These calculated values have been blurred a little, so none is exact

{"compound": "InGaZnO4", "space_group": "P2/m", "system": "first-neighbour pair formed by the Si_Ga substitutional defect and Sn at a site normally held by Ga, an ordered alloy", "method": "approximate HSE06", "charge-conserving binding energy for Si_Ga(+1) + Sn_Ga(+1) → Si_Ga–Sn_Ga(+2) [eV]": -0.32}
{"compound": "β-Ga2O3", "system": "complex of the Be-on-Ga substitution and one S atom in place of a host O atom at nearest-neighbour separation", "method": "approximate HSE06", "remark": "S_O(+4) may not be converged; the host may rearrange around S_O(+4)", "Fermi-level-dependent binding energy at the host's own trapped hole's level [eV]": 1.58}
{"compound": "wurtzite GaN", "space_group": "P63mc", "system": "Fe occupying one Ga site immediately neighbouring substitutional Be on the Ga site", "method": "approximate HSE06", "E(0/-1) − E_VBM [eV]": 0.65}
{"compound": "monoclinic HfO2", "system": "complex of a single S atom replacing O and a single Sc atom replacing Hf at nearest-neighbour separation", "method": "approximate HSE06", "remark": "a level of S_O–Sc_Hf may be missing", "binding energy of the pair in charge state +1 [eV]": 1.22}
{"compound": "alpha-SnO", "system": "Ga at a site normally held by Sn adjacent to K at a site normally held by Sn", "method": "approximate HSE06", "position of the 0/-2 level above the VBM [eV]": 0.25}
{"compound": "BN", "space_group": "F-43m", "system": "+2 state of W in interstitial configuration, zinc-blende", "method": "approximate r2SCAN", "migration barrier (in all three dimensions) [eV]": 2.14}
{"compound": "4H-SiC", "space_group": "P63mc", "system": "B_Si-Ga_Si complex", "method": "approximate HSE06", "transition level for -1/-2 relative to the VBM [eV]": 0.8}
{"compound": "α-Al2O3", "space_group": "R-3c", "system": "beryllium on the aluminum site", "method": "approximate HSE06", "0/-1 charge-state transition energy above the VBM [eV]": 1.62}
{"compound": "ZrO2", "system": "diffusing Ti interstitials, q = +2, monoclinic", "method": "approximate r2SCAN", "remark": "If the spin changes on the way, to 2 unpaired electrons, the barrier in HSE06 could be as low as 2.35 eV", "activation energy for migration (along [1 0 1]) [eV]": 2.54}
{"compound": "bulk 2H-WSe2", "system": "H_i defect in the first coordination shell of interstitial H", "method": "approximate HSE06", "binding energy (positive if they attract) (Fermi level at the valence band's top) [eV]": -0.48}
{"compound": "ZnS", "space_group": "F-43m", "system": "Si migration by the interstitial mechanism, zinc-blende, charge +4", "method": "approximate HSE06", "remark": "In r2SCAN a form with the displaced host atom further from the guest, or the host further rearranged, lies up to 0.5 eV below the lowest compact form", "hopping barrier for long-range diffusion (in all three dimensions) [eV]": 2.23}
{"compound": "C", "space_group": "Fd-3m", "system": "Al replacing a C atom", "method": "approximate HSE06", "distance of the +1/0 level below the conduction band [eV]": 4.99}
{"compound": "HfSiO4", "space_group": "I41/amd", "system": "interstitial Ge diffusion, zircon-type, charge +4", "method": "approximate r2SCAN", "remark": "r2SCAN's barrier changed by +0.46 eV from the smaller supercell to the larger, so it may not be converged in the cell's size", "migration energy (along [0 0 1]) [eV]": 1.12}
{"compound": "silicon", "system": "vacancy-mediated Ga_Si (V_Si partner) carrying total charge -1, unpaired electrons: 2", "method": "approximate r2SCAN", "migration barrier (in all three dimensions) [eV]": 1.41}
{"compound": "bulk 2H-WS2", "system": "interstitially diffusing Ge [0]", "method": "approximate HSE06", "remark": "r2SCAN's barrier changed by -0.12 eV from the smaller supercell to the larger, so it may not be converged in the cell's size", "migration barrier (within the (0 0 1) plane) [eV]": 0.44}
{"compound": "hexagonal La2O3", "system": "single Ge atom replacing La next to Si at a site normally held by La", "method": "approximate HSE06", "binding energy, neutral complex from neutral partners [eV]": 2.47}